{"compound": "KTmS₂", "space_group": "#194", "method": "ML-r²SCAN and r²SCAN+rVV10", "static dielectric constant": 10.5}